ML-DFT-r2SCAN predicts that Nd1 O12 Sc4 Y3 (space group R32, No. 155) (at 300 K) has a percentage contribution of tunneling to thermal conductivity of 25.8.
ML-DFT-r2SCAN predicts that Ba3 Li2 O4 (space group Immm, No. 71) (at 300 K) has a percentage contribution of tunneling to thermal conductivity of 16.3.
ML-DFT-r2SCAN predicts that NaScP2O6 (space group Fdd2) (at 300 K) has a percentage contribution of tunneling to thermal conductivity of 23.9.
ML-r2SCAN+U predicts that As1 Cl1 O4 Sr2 (space group Imm2, No. 44) (at 300 K) has a percentage contribution of tunneling to thermal conductivity of 11.3.
ML-DFT-r2SCAN gives Ag1 Fe1 O2 (space group P6<sub>3</sub>/mmc, No. 194) (at 300 K) a percentage contribution of tunneling to thermal conductivity of 1.1.
ML-DFT-r2SCAN gives NbAsS5 (space group P1) (at 300 K) a percentage contribution of tunneling to thermal conductivity of 5.3.
ML-DFT-r2SCAN predicts that Li1 O8 Sb3 (space group C2/c, No. 15) (at 300 K) has a percentage contribution of tunneling to thermal conductivity of 4.9.
ML-DFT-r2SCAN predicts that Ge1 Hf1 O6 Sn1 (space group P4<sub>2</sub>nm, No. 102) (at 300 K) has a percentage contribution of tunneling to thermal conductivity of 2.8.